ML estimates for materials that may not exist (not simulated directly).

When Ni(111) (Fm-3m) on CuInSe₂(101) (I-42d) is calculated with ML-r2SCAN+rVV10 with HSE06 band edges (remark: this method failed a lab check), the n-type Schottky barrier is 0.0 eV. When a film of Ti₃Pt on InGaAs₂(001) is calculated with ML-r2SCAN, the areal energy density of the interface is 0.0 J/m2. We ran ML-r2SCAN+U+rVV10 on the (112) infinite-layer CaCoO₂ surface (P4/mmm, No. 123) and found that its ionization energy is 4.1 eV. When the (151) Au₂RuO₅ surface (Cmmm, No. 65) is calculated with ML-r2SCAN, the γ_surf is 0.5 J/m2. When Ge₂ClF₃ (P2₁3, No. 198) is calculated with ML-r2SCAN+rVV10, the hole eff. mass is 4 m_e. We ran ML-r2SCAN on the interchange of one Ga atom and one Sc atom in ScGaO₃ (P6₃cm, No. 185) (charge: 0) and found that its formation energy of a close antisite pair is 1.0 eV. When InAs₃ (R-3m, No. 166) is calculated with ML-r2SCAN, the plasma frequency is 2.1 eV. We ran ML-r2SCAN on LiCaPb (P6₃/mmc, No. 194) and found that its shear modulus is 24 GPa. We ran ML-r2SCAN+rVV10 on O₃H₁₀Br₃HgN (P2₁/c, No. 14) and found that its electron effective mass m* is 0.5 m_e. When Pd₃Re deposited on a-HfSiO₄ is calculated with ML-r2SCAN (remark: a learned potential made the glass), the work of separation W_sep without relaxation is 0.6 J/m2. We ran ML-r2SCAN on In3Hf on amorphous ZrO2 with 4.5 O/nm² between them (remark: a learned potential made the glass; this method failed a lab check) and found that its effective work function is 4.0 eV. When a film of InBi(001) (P4/nmm) on NbSb₂(20-1) (C2/m) is calculated with ML-r2SCAN+rVV10 (remark: this method failed a lab check), the W_sep is 0.7 J/m2.